Surrogate-model predictions for possibly hypothetical materials

Task: estimate the ML-r²SCAN+rVV10 result for Sr(111) on Nb-ended NbB2(0001) (aluminium diboride structure) (remark: this method failed a lab check).
Answer: separation work 2.1 J/m^2

Q: What does ML-r²SCAN+rVV10 give for monoclinic Re3Ag2IO3F13 (P21/c)?
A: The hole effective mass is 15 m_e.

Task: estimate the ML-r²SCAN result for In in Al at 800 K.
Answer: free energy of solute segregation to grain boundaries -0.5 eV

Q: What does ML-r²SCAN+rVV10 give for the Sc(0001)/1L PtSe2 contact?
A: The unrelaxed interfacial cleavage energy is 3.8 J/m^2.

Q: What does ML-r²SCAN and HSE06 give for monoclinic Hf4In2Fe6Se15O5 (P21)?
A: The static dielectric constant ε0 is 14.

Task: estimate the ML-r²SCAN, from the Fermi surface result for tetragonal NaZr3InSbMo8 (P-4m2).
Answer: average plasma frequency 3.5 eV

Q: What does an ML model of a dielectric-dependent hybrid with spin–orbit coupling give for CaTiO3/LaAlO3 on NdGaO3(001) (remark: this method failed a lab check)?
A: The Ec(LaAlO3) - Ec(CaTiO3) is 1.5 eV.

Task: estimate the ML-r²SCAN+rVV10, quasi-harmonic to first order result for Tm13Bi2 (C2/m).
Answer: direction-averaged linear expansion coefficient αL(300 K) computed with the r2SCAN functional 10 ×10⁻⁶ K⁻¹